crystal  space group  case  functional  remark  result
MgMnSiO4(OH)  P212121  -  ML-r2SCAN+U and HSE06  -  static permittivity 8.5
WFeSn  F4̄3m  -  ML-r2SCAN+rVV10  -  estimated band gap 0.36 eV
CrHf₂O₆  P1̄  -  ML-HSE06  -  electronic permittivity 5.51
η-W₃Co₃C  -  -  ML-r2SCAN  without LO-TO splitting  top optical phonon 701 cm-1
Th₃Sb₂PBr₂Cl  P2₁  -  ML-vdW-DF-cx  -  estimated band gap 0.00 eV
fcc gold  -  isolated Hf impurity  ML-r2SCAN  -  heat of solution from its element -1.80 eV
BeAlSiO₃N  P6₃/m  -  ML-r2SCAN  -  hole mass 2.65 m_e
SrCu₂Te₂  Pnma  (210) surface  ML-r2SCAN  -  adsorption energy of NH3 by r2SCAN -0.94 eV